Task: estimate the ML-r2SCAN with HSE06 band edges result for N on P's site in LaSiP3 (P21/c) (in the growth that favours it most) (remark: further charges may be stable).
Answer: formation energy (E_F = E_g/2) 1.5 eV

Task: estimate the ML-r2SCAN with HSE06 band edges result for F-site N in SrNiF6 (#166) (at the allowed chemical potentials that minimize its formation energy) (remark: further charges may be stable).
Answer: formation energy (E_F = E_g/2) 4.7 eV

Q: What does ML-r2SCAN+rVV10 with HSE06 band edges give for Sn-site Si in MgHgSn2As4 (#82) (at the allowed chemical potentials that minimize its formation energy) (remark: further charges may be stable)?
A: The formation energy (E_F = E_g/2) is 0.2 eV.

Q: What does ML-r2SCAN with HSE06 band edges give for a Li interstitial in CsLi2P3O9 (#2) (at the allowed chemical potentials that minimize its formation energy) (remark: further charges may be stable)?
A: The formation energy (E_F = E_g/2) is 0.6 eV.

Q: What does ML-r2SCAN with HSE06 band edges give for Cl on O's site in YB3O6 (Ibam) (in the growth that favours it most) (remark: further charges may be stable)?
A: The formation energy (E_F = E_g/2) is 2.5 eV.

Q: What does ML-r2SCAN with HSE06 band edges give for Sb-site Sn in AgCu2SbS4 (#121) (at the allowed chemical potentials that minimize its formation energy) (remark: further charges may be stable)?
A: The formation energy (E_F = E_g/2) is 0.4 eV.

Q: What does an ML model of the study of a defect (r2SCAN, against HSE06's band edges) give for H at an interstitial site in Sr4Sn4O11 (#1) (remark: further charges may be stable)?
A: The E_f(defect) at E_F = (E_V + E_C)/2 for the most favorable chemical potentials is 0.8 eV.

Q: What does an ML model of the study of a defect (r2SCAN, against HSE06's band edges, with one trapped carrier's self-interaction removed) give for C at an interstitial site in hafnium titanate (#18) (remark: further charges may be stable)?
A: The E_f(defect) at E_F = (E_V + E_C)/2 for the most favorable chemical potentials is 0.7 eV.

Task: estimate the ML-r2SCAN with HSE06 band edges result for Mg-site Pt in tilasite (CaMg(AsO4)F) (at the allowed chemical potentials that minimize its formation energy) (remark: further charges may be stable).
Answer: formation energy (E_F = E_g/2) 1.8 eV

Q: What does ML-r2SCAN with HSE06 band edges give for P-site Si in LiBeP (#62) (at the allowed chemical potentials that minimize its formation energy) (remark: further charges may be stable)?
A: The formation energy (E_F = E_g/2) is 1.0 eV.

Q: What does an ML model of the study of a defect (r2SCAN+rVV10, against HSE06's band edges) give for Si on V's site in V2O5 (C2/m) (remark: further charges may be stable)?
A: The E_f(defect) at E_F = (E_V + E_C)/2 for the most favorable chemical potentials is 2.5 eV.

Task: estimate the ML-r2SCAN+rVV10 with HSE06 band edges result for a vacant Si site in MgCdSi2As4 (#82) (at the allowed chemical potentials that minimize its formation energy) (remark: further charges may be stable).
Answer: formation energy (E_F = E_g/2) 2.1 eV

Q: What does ML-r2SCAN with HSE06 band edges give for Ge-site Nb in Sr2SnGeO6 (#225) (at the allowed chemical potentials that minimize its formation energy) (remark: further charges may be stable)?
A: The formation energy (E_F = E_g/2) is -0.9 eV.

Task: estimate the ML-r2SCAN with HSE06 band edges result for interstitial Sr in Sr4ZnO5 (Cmcm) (in the growth that favours it most) (remark: further charges may be stable).
Answer: formation energy (E_F = E_g/2) 3.8 eV

Task: estimate the ML-r2SCAN with HSE06 band edges result for interstitial Zn in Zn4BeO5 (P21/c) (in the growth that favours it most) (remark: further charges may be stable).
Answer: formation energy (E_F = E_g/2) 1.3 eV

Q: What does ML-r2SCAN with HSE06 band edges give for Sb-site Se in Nb2Ir2GaSb (#122) (at the allowed chemical potentials that minimize its formation energy) (remark: further charges may be stable)?
A: The formation energy (E_F = E_g/2) is 1.0 eV.